Sn-doped Pd at 700 K by ML-r2SCAN meta-GGA → intergranular segregation free energy -0.23 eV
Cl in Ta at 450 K by ML-r2SCAN meta-GGA → intergranular segregation free energy -1.93 eV
H-doped Cu at 800 K by ML-r2SCAN meta-GGA → intergranular segregation free energy -0.20 eV
Mn-doped Al at 850 K by ML-r2SCAN meta-GGA → intergranular segregation free energy -0.09 eV
Mg-doped W at 550 K by ML-r2SCAN meta-GGA → intergranular segregation free energy -0.78 eV
As in Cu at 700 K by ML-r2SCAN meta-GGA → intergranular segregation free energy -0.59 eV
K-doped Ta at 450 K by ML-r2SCAN meta-GGA → intergranular segregation free energy -1.79 eV
Au-doped Cu at 650 K by ML-r2SCAN meta-GGA → intergranular segregation free energy -0.33 eV
Y in Mo at 400 K by ML-r2SCAN meta-GGA → intergranular segregation free energy -1.46 eV
Be-doped W at 700 K by ML-r2SCAN meta-GGA → intergranular segregation free energy -1.85 eV
As in Au at 700 K by ML-r2SCAN meta-GGA → intergranular segregation free energy -0.38 eV
Zr in Mo at 600 K by ML-r2SCAN meta-GGA → intergranular segregation free energy -0.62 eV
Mo-doped Rh at 450 K by ML-r2SCAN meta-GGA → intergranular segregation free energy -0.17 eV
I-doped Ru at 550 K by ML-r2SCAN meta-GGA → intergranular segregation free energy -1.45 eV
V in Ni at 500 K by ML-r2SCAN meta-GGA → intergranular segregation free energy -0.19 eV
Sc-doped Ni at 700 K by ML-r2SCAN meta-GGA → intergranular segregation free energy -0.92 eV